# Values estimated by a neural network for real and hypothetical materials (not calculations)

| Formula | Symmetry | System | Method | Remark | Result |
|---|---|---|---|---|---|
| FeRh6In3(010) slab | No. 11 | - | ML-RPBE | - | adsorption energy of O by RPBE 0.44 eV |
| MgSe | Fm-3m | - | ML-DFT-r2SCAN | - | electronic permittivity by r2SCAN 5.81 |
| GaGeSe | No. 164 | - | ML-DFT-r2SCAN | - | mean electron effective mass 0.109 m_e |
| ZnTiO3(0001) with a Sn(100) overlayer | - | - | ML-r2SCAN+rVV10 | this method failed a lab check | work of separation 0.69 J/m² |
| amorphous Si78In22 oxide | - | - | ML-r2SCAN+rVV10 | a learned potential made the glass | density 3.10 g/cm³ |
| ScTh2InC | No. 194 | - | ML-DFT-r2SCAN | - | shear modulus 51 GPa |
| zinc blende-structured BN(110) with a V(110) overlayer | - | - | ML-r2SCAN+rVV10 with HSE06 band edges | - | electron barrier 3.21 eV |
| SrEuP | No. 4 | - | ML-DFT-HSE06 | - | estimated band gap 0.64 eV |
| amorphous Mg53Ta37Ca10 oxynitride with 43% N | - | - | ML-r2SCAN with HSE06's shift | a learned potential made the glass; this method failed a lab check | estimated Tauc gap 3.62 eV |
| TiTc deposited on amorphous SiO2 | - | - | ML-DFT-r2SCAN | a learned potential made the glass; this method failed a lab check | effective work function 3.92 eV |
| Rh2Al2GeSi | No. 62 | - | ML-DFT-r2SCAN | - | bulk modulus 155 GPa |
| Hf3GaO | No. 149 | - | ML-DFT-r2SCAN | - | phonon-limited resistivity at 300 K 50 μΩ cm |
| CsNaPoF6 | No. 10 | at 300 kelvin | ML-DFT-r2SCAN | - | isotopically pure lattice thermal conductivity 0.69 W/(m K) |
| non-crystalline Ge19.1Mg16.7Ti3.1O61.1 | - | - | an ML model of a learned potential | - | density 3.51 g/cm³ |
| Ba0.5Pb0.5Hf0.25Ti0.75O3/LaxBi1−xLuO3 (x = 0.5) heterojunction, (001) orientation, at the in-plane lattice constant of KNbO3 | - | - | an ML model of a dielectric-dependent hybrid + spin-orbit coupling | this method failed a lab check | electron barrier from the first layer into the second 1.63 eV |
| arsenic(V) oxide | No. 14 | - | ML-DFT-r2SCAN | - | bulk modulus 101 GPa |
| Ca3TiZr2N6 | No. 12 | - | ML-DFT-HSE06 | - | electronic permittivity 8.1 |
| BaCuAuO4 | No. 12 | - | ML-DFT-r2SCAN | - | static dielectric constant 10.3 |
| In4Fe2HgTe4S5 | P2/c | - | ML-r2SCAN+rVV10 | - | mean electron effective mass 1.91 m_e |
| Ba8NdPaPtO11 | P3 | - | ML-DFT-r2SCAN | - | formation energy -2.91 eV/atom |
| AlN(10-10) with a Tb overlayer | - | - | ML-DFT-r2SCAN | - | interface energy 0.42 J/m² |
| K2As3Se2Br7 | No. 167 | - | ML-r2SCAN+rVV10 | - | hole mass 1.74 m_e |
| CuNi5PtO8 | No. 65 | - | ML-r2SCAN+U | - | hole mass 1.98 m_e |
| Pt2Si3(0001) [P63/mmc] on a ZnF2(101) [P42/mnm] substrate, fit 2 | - | - | ML-r2SCAN+rVV10 | this method failed a lab check | work of separation 1.16 J/m² |